Ac4Al11Fe4 (I4122, #98), neutral Fe vacancy, iron chemical potential at its upper limit by ML-r²SCAN+U → defect formation energy 0.82 eV